Neural-network predictions for real and hypothetical materials

Task: estimate the ML-r2SCAN+U result for monoclinic silver magnesium fluoride Ag4MgF7 (space group C2/m) (remark: without LO-TO splitting).
Answer: highest phonon wavenumber at q = 0 (without LO–TO splitting) 480 cm^-1

Q: What does ML-r2SCAN give for rhombohedral CaGe(BO3)2 (space group R-3) (remark: without LO-TO splitting)?
A: The highest phonon wavenumber at q = 0 (without LO–TO splitting) is 1250 cm^-1.

Task: estimate the ML-r2SCAN result for ZnSb3F6 (space group Fm-3m) (remark: without LO-TO splitting).
Answer: highest phonon wavenumber at q = 0 (without LO–TO splitting) 464 cm^-1

Task: estimate the ML-r2SCAN+rVV10 result for tetragonal beryllium cadmium telluride BeCd2Te3 (space group I4/mmm) (remark: without LO-TO splitting).
Answer: highest phonon wavenumber at q = 0 (without LO–TO splitting) 476 cm^-1

Q: What does ML-r2SCAN give for Rb4WO5 (space group I4) (remark: without LO-TO splitting)?
A: The highest phonon wavenumber at q = 0 (without LO–TO splitting) is 793 cm^-1.

Q: What does ML-r2SCAN give for tetragonal zirconium diantimonide (ZrSb2) (space group I4/mcm) (remark: without LO-TO splitting)?
A: The highest phonon wavenumber at q = 0 (without LO–TO splitting) is 217 cm^-1.

Task: estimate the ML-r2SCAN+U result for spinel MnRh2O4 (remark: without LO-TO splitting).
Answer: highest phonon wavenumber at q = 0 (without LO–TO splitting) 615 cm^-1

Q: What does ML-r2SCAN give for orthorhombic sodium lanthanum rhenium nitride Na2LaReN4 (space group Pmn21) (remark: without LO-TO splitting)?
A: The highest phonon wavenumber at q = 0 (without LO–TO splitting) is 953 cm^-1.

Task: estimate the ML-r2SCAN result for monoclinic C13H11Br2NO (space group C2/m) (remark: without LO-TO splitting).
Answer: highest phonon wavenumber at q = 0 (without LO–TO splitting) 3218 cm^-1

Q: What does ML-r2SCAN+rVV10 give for monoclinic C12H6GeN2O4 (space group C2/c) (remark: without LO-TO splitting)?
A: The highest phonon wavenumber at q = 0 (without LO–TO splitting) is 3271 cm^-1.

Task: estimate the ML-r2SCAN result for triclinic Mg4NbGe4SbO13 (space group P1) (remark: without LO-TO splitting).
Answer: highest phonon wavenumber at q = 0 (without LO–TO splitting) 804 cm^-1

Task: estimate the ML-r2SCAN+rVV10 result for monoclinic ZnN4H8Cl2 (space group C2/m) (remark: without LO-TO splitting).
Answer: highest phonon wavenumber at q = 0 (without LO–TO splitting) 3489 cm^-1

Q: What does ML-r2SCAN give for cubic Au-Ir compound Au3Ir (space group Pm-3n) (remark: without LO-TO splitting)?
A: The highest phonon wavenumber at q = 0 (without LO–TO splitting) is 175 cm^-1.

Q: What does ML-r2SCAN give for tetragonal Sc2Cr2AsPO2 (space group P4/nmm) (remark: without LO-TO splitting)?
A: The highest phonon wavenumber at q = 0 (without LO–TO splitting) is 549 cm^-1.

Task: estimate the ML-r2SCAN result for orthorhombic germanium monoselenide (GeSe) (space group Pnnm) (remark: without LO-TO splitting).
Answer: highest phonon wavenumber at q = 0 (without LO–TO splitting) 237 cm^-1

Q: What does ML-r2SCAN give for hexagonal tantalum tin carbide Ta2SnC (space group P63/mmc) (remark: without LO-TO splitting)?
A: The highest phonon wavenumber at q = 0 (without LO–TO splitting) is 648 cm^-1.